A fitted model's guesses for materials that may not exist.

According to ML-r2SCAN+rVV10, amorphous Hf82Ti10Zr8 oxide (remark: a learned potential made the glass) has an energy of formation from the elements of -3.69 eV atom⁻¹.